Surrogate-model predictions

1. c-BN, Cl–Be defect pair (Cl_i–Be_B): surrogate DFT-HSE06 (remark: shallow levels aren't counted) transition level ε(0/−) measured from the VBM 4.67 eV
2. GaN, F–Cu defect pair (F_N–Cu_Ga): estimated DFT-HSE06 (remark: shallow levels aren't counted) transition level ε(+/0) measured from the VBM 0.72 eV
3. cubic Y2O3, N–F defect pair (N_i–F_O): ML-DFT-HSE06 (remark: shallow levels aren't counted) transition level ε(0/−) measured from the VBM 3.51 eV
4. monoclinic ZrO2, Mg–As defect pair (Mg_Zr–As_O): ML-predicted DFT-HSE06 (remark: shallow levels aren't counted) transition level ε(5+/3+) measured from the VBM 1.3 eV
5. rutile GeO2, N–Sn defect pair (N_i–Sn_Ge): ML-estimated DFT-HSE06 (remark: shallow levels aren't counted) transition level ε(0/−) measured from the VBM 2.59 eV
6. quartz (SiO2) (P3_221), Na–As defect pair (Na_i–As_Si): surrogate DFT-HSE06 (remark: shallow levels aren't counted) transition level ε(2+/+) measured from the VBM 2.86 eV
7. monoclinic HfO2 (P2_1/c), Y–O defect pair (Y_Hf–O_Hf): ML-predicted DFT-HSE06 (remark: shallow levels aren't counted) transition level ε(−/2−) measured from the VBM 3.39 eV
8. diamond (C), Cl–Be defect pair (Cl_i–Be_C): ML-DFT-HSE06 (remark: shallow levels aren't counted) transition level ε(+/0) measured from the VBM 1.27 eV
9. anatase (TiO2), Mn–C defect pair (Mn_Ti–C_O): surrogate DFT-HSE06 (remark: shallow levels aren't counted) transition level ε(0/3−) measured from the VBM 3.57 eV
10. Si, F–Ag defect pair (F_i–Ag_Si): ML-predicted DFT-HSE06 (remark: shallow levels aren't counted) transition level ε(+/0) measured from the VBM 0.44 eV
11. monoclinic HfZrO4 (Pc), Be–Ge defect pair (Be_i–Ge_Hf), an ordered alloy: estimated DFT-HSE06 (remark: shallow levels aren't counted) transition level ε(0/−) measured from the VBM 5.17 eV
12. zircon-type HfSiO4, Si–Na defect pair (Si_Hf–Na_Si): ML-estimated DFT-HSE06 (remark: shallow levels aren't counted) transition level ε(−/2−) measured from the VBM 2.59 eV
13. ZnO, Te–P defect pair (Te_O–P_O): ML-estimated DFT-HSE06 (remark: shallow levels aren't counted) transition level ε(2+/+) measured from the VBM 0.63 eV
14. rutile SnO2, vacancy–Sr defect pair (Vac_Sn–Sr_Sn): ML-estimated DFT-HSE06 (remark: shallow levels aren't counted) transition level ε(0/−) measured from the VBM 1.59 eV
15. InP, O–As defect pair (O_P–As_In): ML-estimated DFT-HSE06 (remark: shallow levels aren't counted) transition level ε(+/0) measured from the VBM 1.19 eV
16. GaAs, Sb–K defect pair (Sb_Ga–K_Ga): ML-DFT-HSE06 (remark: shallow levels aren't counted) transition level ε(+/0) measured from the VBM 0.15 eV
17. alpha-Al2O3, O–Fe defect pair (O_i–Fe_Al): estimated DFT-HSE06 (remark: shallow levels aren't counted) transition level ε(3−/4−) measured from the VBM 8.03 eV
18. rhombohedral LaAlO3 (R-3c), vacancy–Ti defect pair (Vac_La–Ti_La): estimated DFT-HSE06 (remark: shallow levels aren't counted) transition level ε(2−/3−) measured from the VBM 3.69 eV
19. monoclinic InGaZnO4 (P2/m), Sc–Ba defect pair (Sc_In–Ba_In), an ordered alloy: ML-predicted DFT-HSE06 (remark: shallow levels aren't counted) transition level ε(+/0) measured from the VBM 0.5 eV
20. bixbyite In2O3 (Ia-3), vacancy–Ga defect pair (Vac_In–Ga_In): ML-estimated DFT-HSE06 (remark: shallow levels aren't counted) transition level ε(0/3−) measured from the VBM 2.16 eV
21. beta-Si3N4, Zn–Ti defect pair (Zn_Si–Ti_Si): estimated DFT-HSE06 (remark: shallow levels aren't counted) transition level ε(2−/3−) measured from the VBM 4.91 eV
22. orthorhombic Si2N2O (Cmc2_1), K–Ca defect pair (K_i–Ca_Si): estimated DFT-HSE06 (remark: shallow levels aren't counted) transition level ε(+/0) measured from the VBM 1.11 eV
23. 4H-SiC (P63mc), As on C's site next to Ga on Si's site: ML-estimated DFT-HSE06 (remark: shallow levels aren't counted) transition level ε(+/0) measured from the VBM 0 eV
24. c-BAs, Te–As defect pair (Te_As–As_B): surrogate DFT-HSE06 (remark: shallow levels aren't counted) transition level ε(+/0) measured from the VBM 1.76 eV
25. β-Ga2O3 (C2/m), Si–Se defect pair (Si_Ga–Se_O): ML-DFT-HSE06 (remark: shallow levels aren't counted) transition level ε(3+/+) measured from the VBM 1.01 eV
26. GaSb, P–F defect pair (P_Ga–F_Sb): ML-estimated DFT-HSE06 (remark: shallow levels aren't counted) transition level ε(0/−) measured from the VBM 0.76 eV
27. zinc-blende SiGe (F-43m), La on Si's site next to interstitial Na, an ordered alloy: ML-predicted DFT-HSE06 (remark: shallow levels aren't counted) transition level ε(+/0) measured from the VBM 0.17 eV
28. cuprite Cu2O, W–S defect pair (W_Cu–S_O): surrogate DFT-HSE06 (remark: shallow levels aren't counted) transition level ε(+/0) measured from the VBM 1.42 eV
29. CdTe, K–C defect pair (K_i–C_Te): ML-estimated DFT-HSE06 (remark: shallow levels aren't counted) transition level ε(+/−) measured from the VBM 0.22 eV
30. alpha-SnO (P4/nmm), interstitial Be next to interstitial vanadium (V, which isn't a vacancy): ML-estimated DFT-HSE06 (remark: shallow levels aren't counted) transition level ε(2+/+) measured from the VBM 0.48 eV
31. ZnSe, C–As defect pair (C_Se–As_Se): surrogate DFT-HSE06 (remark: shallow levels aren't counted) transition level ε(+/0) measured from the VBM 0.56 eV